Machine-learning estimates, not calculations

The iron-silver pair (Fe_i–Ag_Si) in elemental silicon (Si) was studied in surrogate HSE06 hybrid DFT, where its binding energy of the complex (isolated defects minus complex) for (Ag_Si-Fe_i)⁰ formed from Ag_Si⁰ + Fe_i⁰ equals 1.07 eV.
The yttrium-silver pair (Y_Hf–Ag_Hf) in o-hafnium(IV) oxide in Pca21 was studied in surrogate HSE06 hybrid DFT, where its binding energy of the complex (isolated defects minus complex) for (Ag_Hf-Y_Hf)⁺ formed from Ag_Hf⁺ + Y_Hf⁰ equals 0.68 eV.
Within ML-estimated HSE06 hybrid DFT, the sodium-arsenic pair (Na_i–As_Al) in aluminium nitride (AlN) is found to have a binding energy of the complex (isolated defects minus complex) for (As_Al-Na_i)³⁺ formed from As_Al²⁺ + Na_i⁺ of -1.1 eV.
The sodium-chlorine pair (Na_i–Cl_C) in 4H-carborundum in P63mc was studied in estimated HSE06 hybrid DFT, where its binding energy of the complex (isolated defects minus complex) for (Cl_C-Na_i)⁺ formed from Cl_C⁰ + Na_i⁺ equals 0.6 eV.
Within estimated HSE06 hybrid DFT, the phosphorus-aluminum pair (P_Hf–Al_Zr) in hafnium zirconate (HfZrO4) in Pc (alloy with ordered site occupancy) (remark: shallow levels aren't counted) is found to have a (0/+) thermodynamic transition level above the valence band edge of 0.89 eV.
Within ML-predicted HSE06 hybrid DFT, Al on Ge's site next to C on Ge's site in zinc-blende SiGe in F-43m (an ordered alloy) is found to have a binding energy of the complex (isolated defects minus complex) for (Al_Ge-C_Ge)⁻ formed from Al_Ge⁻ + C_Ge⁰ of 0.15 eV.
Within estimated HSE06 hybrid DFT, the scandium-gallium pair (Sc_B–Ga_B) in boron nitride (BN) in F-43m is found to have a binding energy of the complex (isolated defects minus complex) for (Ga_B-Sc_B)⁻ formed from Ga_B⁻ + Sc_B⁰ of 0.07 eV.
The tantalum-strontium pair (Ta_Zr–Sr_Zr) in baddeleyite (zirconium(IV) oxide) was studied in ML-HSE06 hybrid DFT, where its binding energy of the complex (isolated defects minus complex) for neutral defects equals 3.42 eV.
Within surrogate HSE06 hybrid DFT, Be on La's site next to Ta on Al's site in rhombohedral LaAlO3 in R-3c (remark: shallow levels aren't counted) is found to have a (+/2+) thermodynamic transition level above the valence band edge of 0.38 eV.
Within ML-predicted r2SCAN meta-GGA, diffusion of gallium-site copper via gallium vacancies in gallium sesquioxide (Ga2O3) in C2/m (β-phase, -4 charge state) is found to have a migration barrier of 1.89 eV.
Within estimated HSE06 hybrid DFT, Al on W's site next to Na on W's site in 2H-WS2 in P63/mmc is found to have a binding energy of the complex (isolated defects minus complex) for (Al_W-Na_W)⁻ formed from Al_W⁻ + Na_W⁻ + h⁺ of 0.95 eV.
The potassium-vacancy pair (K_i–v_In) in bixbyite diindium trioxide in Ia-3 was studied in estimated HSE06 hybrid DFT, where its binding energy of the complex (isolated defects minus complex) for neutral defects equals 1.93 eV.
Diffusion of interstitial tellurium in aluminum(III) oxide (Al2O3) in R-3c (corundum, neutral) was studied in surrogate r2SCAN meta-GGA, where its migration barrier equals 1.55 eV.
Within ML-HSE06 hybrid DFT, the magnesium-lutetium pair (Mg_Sn–Lu_Sn) in rutile tin(IV) oxide in P42/mnm is found to have a binding energy of the complex (isolated defects minus complex) for (Lu_Sn-Mg_Sn)⁻ formed from Lu_Sn⁻ + Mg_Sn⁰ of 0.89 eV.
Within ML-HSE06 hybrid DFT, Ag on B's site next to La on B's site in cubic BAs in F-43m is found to have a binding energy of the complex (isolated defects minus complex) for (Ag_B-La_B)⁺ formed from Ag_B⁺ + La_B⁰ of 0.39 eV.
The sodium-silicon pair (Na_i–Si_Zn) in zinc monoxide (ZnO) was studied in ML-estimated HSE06 hybrid DFT, where its binding energy of the complex (isolated defects minus complex) for (Si_Zn-Na_i)³⁺ formed from Si_Zn²⁺ + Na_i⁺ equals -1.04 eV.
Si on N's site next to W on Ga's site in wurtzite GaN in P63mc was studied in ML-predicted HSE06 hybrid DFT (remark: shallow levels aren't counted), where its (2+/3+) thermodynamic transition level above the valence band edge equals 0.11 eV.
Within ML-estimated HSE06 hybrid DFT, the carbon-nickel pair (C_i–Ni_C) in diamond (carbon) is found to have a binding energy of the complex (isolated defects minus complex) for Fermi energy at the valence band edge of 4.13 eV.
Within estimated r2SCAN meta-GGA, diffusion of phosphorus-site carbon via phosphorus vacancies in indium monophosphide (InP) (+2 charge state) is found to have a migration barrier of 2.29 eV.
A vacancy of Si next to interstitial C in alpha-quartz SiO2 in P3221 was studied in estimated HSE06 hybrid DFT, where its binding energy of the complex (isolated defects minus complex) for (v_Si-C_i)⁰ formed from v_Si⁰ + C_i⁰ equals 6.48 eV.
Within estimated HSE06 hybrid DFT, diffusion of nitrogen-site carbon via nitrogen vacancies in disilicon dinitride oxide (Si2N2O) in Cmc21 (orthorhombic, +2 charge state) is found to have a migration barrier of 4.07 eV.
Cu on Ge's site next to interstitial Ge in rutile GeO2 in P42/mnm was studied in ML-predicted HSE06 hybrid DFT, where its binding energy of the complex (isolated defects minus complex) for (Cu_Ge-Ge_i)⁻ formed from Cu_Ge³⁻ + Ge_i²⁺ equals 3.86 eV.